Rough figures, taken from calculations and perturbed at random.

For the electron barrier from the first layer into the second of Al0.75Ga0.25P/GaP on Al0.75Ga0.25P(001), approximate HSE06+SOC yields 0.52 eV.
For InAs0.0625P0.9375/In0.875Ga0.125P on InP(001), approximate HSE06+SOC gives the electron barrier from the first layer into the second as about 0.26 eV.
The approximate HSE06+SOC value of the electron barrier from the first layer into the second for AlxGa1−xN (x = 0.625)/AlN, pseudomorphic on Al0.625Ga0.375N(0001) is about 0.5 eV.
The value we adopt for the approximate HSE06+SOC electron barrier from the first layer into the second of CdTe/HgxCd1−xTe (x = 0.5625), pseudomorphic on CdTe(110) is about -0.6 eV.
With exchange and correlation described by approximate HSE06+SOC, the electron barrier from the first layer into the second for Si1−xGex (x = 0.25)/Si1−xGex (x = 0.71875), pseudomorphic on Si0.75Ge0.25(001) is 0.23 eV.
We consider ZnxCd1−xSe (x = 0.625)/Cd0.1875Mg0.8125S0.875Se0.125, pseudomorphic on ZnSe(001), for which the approximate HSE06+SOC electron barrier from the first layer into the second is 0.8 eV.
If you need the electron barrier from the first layer into the second for CaHf0.5Ge0.5O3/NaTaO3 on CaHf0.5Ge0.5O3(001) (remark: this method failed a lab check: barrier for electrons), approximate dielectric-dependent hybrid+SOC gives -2.3 eV.
Approximate HSE06+SOC predicts the electron barrier from the first layer into the second for GaAs0.375P0.625/Al0.3125Ga0.6875As0.1875P0.8125 on GaP(001) to be about -0.1 eV.
With exchange and correlation described by approximate HSE06+SOC, the electron barrier from the first layer into the second for Si1−xGex (x = 0.375)/Ge, pseudomorphic on Ge(110) is 0.2 eV.
The electron barrier from the first layer into the second for InxGa1−xAs (x = 0.25)/GaAs1−xPx (x = 0.3125), pseudomorphic on GaAs(110), according to approximate HSE06+SOC, is 0.46 eV.
In the approximate HSE06+SOC description of AlAs1−xPx (x = 0.3125)/InxAl1−xP (x = 0.625), pseudomorphic on GaAs(001), the electron barrier from the first layer into the second is about 0.04 eV.
Checked the approximate HSE06+SOC electron barrier from the first layer into the second for Si0.4375Ge0.5625/Si0.875Sn0.125 on Ge(001) and got about -0.2 eV.
Here the electron barrier from the first layer into the second for β-(AlxGa1−x)2O3 (x = 0.375)/β-AlxIn1−xGaO3 (x = 0.75), pseudomorphic on β-Al0.75Ga1.25O3(−201) is given by approximate dielectric-dependent hybrid+SOC as about -0.1 eV.
The short answer is that the approximate dielectric-dependent hybrid+SOC electron barrier from the first layer into the second for β-Ga2O3/β-(AlxGa1−x)2O3 (x = 0.75), pseudomorphic on β-Al0.5Ga1.5O3(−201) is 1.14 eV.
For InxGa1−xP (x = 0.5625)/InxAl1−xAs (x = 0.4375), pseudomorphic on InP(001), approximate HSE06+SOC gives the electron barrier from the first layer into the second as about 0.2 eV.
System: Zn0.625Mg0.375S0.875Se0.125/ZnSe, pseudomorphic on ZnSe(001); functional: approximate HSE06+SOC; electron barrier from the first layer into the second: -0.21 eV.
Result for β-AlInxGa1−xO3 (x = 0.25)/β-AlGaO3, pseudomorphic on β-Ga2O3(010), approximate dielectric-dependent hybrid+SOC level, electron barrier from the first layer into the second: 0.40 eV.
Estimated electron barrier from the first layer into the second for BaZrxTi1−xO3 (x = 0.5)/BaSnxGe1−xO3 (x = 0.25), pseudomorphic on BaHf0.5Ti0.5O3(001) (remark: this method failed a lab check: barrier for electrons) (approximate dielectric-dependent hybrid+SOC): -2.1 eV.
